Estimated by a model fitted to DFT

Q: What does ML-predicted HSE06 give for the La<sub>Ga</sub>-Be<sub>In</sub> associate in ZnGaInO<sub>4</sub> (P2/m) (ordered arrangement of the alloy atoms)?
A: The binding energy (positive if they attract) (Be_In(+1) + La_Ga(+1) → Be_In–La_Ga(+2)) is 1.02 eV.

Task: estimate the ML-predicted HSE06 result for the Nb<sub>Si</sub>-Ga<sub>Si</sub> associate in β-Si<sub>3</sub>N<sub>4</sub>.
Answer: binding energy (positive if they attract) (Ga_Si(-1) + Nb_Si(-1) → Ga_Si–Nb_Si(-2)) -0.49 eV

Task: estimate the ML-HSE06 result for K on Hf's site next to Ti on Hf's site in HfO2 (Pca21).
Answer: binding energy (positive if they attract) (Fermi level at the conduction band's bottom) -0.76 eV

Task: estimate the ML-HSE06 result for the Na<sub>i</sub>-Al<sub>Ti</sub> associate in rutile (TiO<sub>2</sub>).
Answer: binding energy (positive if they attract) (Al_Ti(-1) + Na_i(+1) → Al_Ti–Na_i(0)) 0.15 eV

Q: What does ML-estimated HSE06 give for the Cu<sub>i</sub>-As<sub>Si</sub> associate in 3C-SiC?
A: The binding energy (positive if they attract) (between neutral defects) is 0.65 eV.

Task: estimate the ML-HSE06 result for C on Sn's site next to interstitial H in rutile SnO2 (P42/mnm).
Answer: binding energy (positive if they attract) (Fermi level at mid-gap) 1.46 eV

Task: estimate the ML-predicted HSE06 result for Cd on Ga's site next to F on O's site in β-Ga2O3 (C2/m).
Answer: binding energy (positive if they attract) (Cd_Ga(-1) + F_O(+1) → Cd_Ga–F_O(0)) 0.81 eV

Task: estimate the ML-estimated HSE06 result for the H<sub>i</sub>-S<sub>O</sub> associate in argutite (GeO<sub>2</sub>).
Answer: binding energy (positive if they attract) (S_O(+4) + H_i(+1) → S_O–H_i(+5)) -0.93 eV